Neural-network predictions for real and hypothetical materials:

Q: What does ML-r²SCAN+rVV10 and r²SCAN give for KNaSn$_{2}$SbP (P1, No. 1)?
A: The maximum thickness-shear electromechanical coupling coefficient k² is 1.3 %.

Q: What does ML-DFT-r2SCAN give for BaZnCaF$_{6}$ (P3, No. 143)?
A: The maximum thickness-shear electromechanical coupling coefficient k² is 5.7 %.

Task: estimate the ML-DFT-r2SCAN result for Mg$_{2}$Sn$_{2}$AsP$_{3}$ (C2, No. 5).
Answer: maximum thickness-shear electromechanical coupling coefficient k² 0.5 %

Q: What does ML-PBEsol+U give for CaV$_{2}$O$_{4}$ (R3m, No. 160)?
A: The maximum thickness-shear electromechanical coupling coefficient k² is 3.3 %.

Task: estimate the ML-DFT-r2SCAN result for Y$_{3}$Ho$_{21}$Cr$_{7}$GaO$_{48}$ (Cmc2$_{1}$, No. 36).
Answer: maximum thickness-shear electromechanical coupling coefficient k² 0.3 %

Task: estimate the ML-r²SCAN+U and HSE06 result for MnZnGaMoO$_{7}$ (P4$_{1}$22, No. 91).
Answer: maximum thickness-shear electromechanical coupling coefficient k² 0.2 %

Q: What does ML-r²SCAN+rVV10 and r²SCAN give for W3MoS14 (P3m1)?
A: The maximum thickness-shear electromechanical coupling coefficient k² is 0.1 %.

Q: What does ML-DFT-r2SCAN give for NH$_{4}$BeVO$_{4}$ (Pna2$_{1}$, No. 33)?
A: The maximum thickness-shear electromechanical coupling coefficient k² is 3.4 %.